Learned estimates of DFT results (not first-principles results)

ML-r2SCAN+rVV10 shifted to the HSE06 gap predicts that monoclinic Ge10H8O2 (P21) has an optical birefringence (λ → ∞) of 0.267.
ML-r2SCAN+rVV10 shifted to the HSE06 gap gives K3ZnGaTe6As4 (Cm) an optical birefringence (λ → ∞) of 0.50.
ML-r2SCAN+rVV10 shifted to the HSE06 gap gives C10H18Ca2N4O10 (P-1) an optical birefringence (λ → ∞) of 0.151.
ML-r2SCAN shifted to the HSE06 gap predicts that tetragonal ordered Mg3.5Cd1.5WO8 (I-42m) has an optical birefringence (λ → ∞) of 0.0140.
ML-r2SCAN+rVV10 shifted to the HSE06 gap predicts that monoclinic MgSr2Ge2O7 (Cc) has an optical birefringence (λ → ∞) of 0.0254.
ML-r2SCAN shifted to the HSE06 gap + spin-orbit coupling predicts that tetragonal Bi3In2V8Tl3O32 (P-4m2) has an optical birefringence (λ → ∞) of 0.051.
ML-r2SCAN shifted to the HSE06 gap predicts that monoclinic NaRb2BO3 (C2) has an optical birefringence (λ → ∞) of 0.034.
ML-r2SCAN+rVV10 shifted to the HSE06 gap predicts that monoclinic Rb3LaY2O6 (rubidium lanthanum yttrium oxide) (C2/m) has an optical birefringence (λ → ∞) of 0.063.
ML-r2SCAN+U shifted to the HSE06 gap predicts that Gd3ScO6 (Cmc21) has an optical birefringence (λ → ∞) of 0.040.
ML-r2SCAN shifted to the HSE06 gap predicts that monoclinic CsKLiH3 (cesium potassium lithium hydride) (P21/m) has an optical birefringence (λ → ∞) of 0.0157.
ML-r2SCAN shifted to the HSE06 gap + spin-orbit coupling predicts that rhombohedral RbK2Ag3P2 (rubidium potassium silver phosphide) (R-3m) has an optical birefringence (λ → ∞) of 0.195.
ML-r2SCAN shifted to the HSE06 gap gives tetragonal Zn3As2S8 (P-4n2) an optical birefringence (λ → ∞) of 0.042.
ML-r2SCAN shifted to the HSE06 gap + spin-orbit coupling predicts that monoclinic CdRb3HBr2Cl3 (P21/m) has an optical birefringence (λ → ∞) of 0.047.
ML-r2SCAN+rVV10 shifted to the HSE06 gap predicts that Fr4SrCdPo4 (I222) has an optical birefringence (λ → ∞) of 0.028.
ML-r2SCAN+rVV10 shifted to the HSE06 gap predicts that triclinic Te19H16ClNO (P-1) has an optical birefringence (λ → ∞) of 0.54.
ML-r2SCAN+U shifted to the HSE06 gap gives monoclinic NiV2O6 (nickel vanadium oxide) (C2/m) an optical birefringence (λ → ∞) of 0.220.
ML-r2SCAN+rVV10 shifted to the HSE06 gap gives Rb3I2F (Immm) an optical birefringence (λ → ∞) of 0.0146.
ML-r2SCAN+U shifted to the HSE06 gap gives KTbO2 (R-3m) an optical birefringence (λ → ∞) of 0.076.
ML-r2SCAN+U shifted to the HSE06 gap gives Na2Ni2Al12O21 (C2/c) an optical birefringence (λ → ∞) of 0.0137.
ML-r2SCAN shifted to the HSE06 gap + spin-orbit coupling predicts that monoclinic BaScLiS3 (barium scandium lithium sulfide) (P21/m) has an optical birefringence (λ → ∞) of 0.077.
ML-r2SCAN shifted to the HSE06 gap gives monoclinic Ba5Ta2O11 (C2/c) an optical birefringence (λ → ∞) of 0.038.
ML-r2SCAN+rVV10 shifted to the HSE06 gap gives tetragonal Ag2HfRbCsTe4 (P-421m) an optical birefringence (λ → ∞) of 0.038.
ML-r2SCAN+rVV10 shifted to the HSE06 gap gives monoclinic Pb2CaO2S (P21/m) an optical birefringence (λ → ∞) of 0.129.
ML-r2SCAN+rVV10 shifted to the HSE06 gap predicts that monoclinic Rb3Ca2PaS6 (rubidium calcium protactinium sulfide) (C2/m) has an optical birefringence (λ → ∞) of 0.052.
ML-r2SCAN shifted to the HSE06 gap gives Ba12Zr9W2O36 (Cmmm) an optical birefringence (λ → ∞) of 0.0053.
ML-r2SCAN+rVV10 shifted to the HSE06 gap predicts that orthorhombic TaRhS4 (tantalum rhodium sulfide) (Pmn21) has an optical birefringence (λ → ∞) of 0.96.
ML-r2SCAN shifted to the HSE06 gap gives monoclinic Mo2O5 (molybdenum oxide) (P21) an optical birefringence (λ → ∞) of 0.40.
ML-r2SCAN+U shifted to the HSE06 gap predicts that triclinic NaV4O20As4 (P-1) has an optical birefringence (λ → ∞) of 0.141.
ML-r2SCAN+U shifted to the HSE06 gap predicts that CdTiV(PO4)3 (Cc) has an optical birefringence (λ → ∞) of 0.048.
ML-r2SCAN+rVV10 shifted to the HSE06 gap gives triclinic H14C20I5Cl5O4 (P-1) an optical birefringence (λ → ∞) of 0.35.
ML-r2SCAN+rVV10 shifted to the HSE06 gap gives Si6H8O4 (C2/m) an optical birefringence (λ → ∞) of 0.148.
ML-r2SCAN+U+rVV10 shifted to the HSE06 gap predicts that K2Ti5O11 (C2/m) has an optical birefringence (λ → ∞) of 0.112.